Estimated by a model fitted to DFT

Compound, Space group, Case, Theory, Remark, Trap level E_t − E_v (2+/1+) [eV]
4H-silicon carbide, P6_3mc, H interstitial complexed with substitutional Sr on the C site, ML-hybrid DFT (HSE06), shallow levels aren't counted, 0.58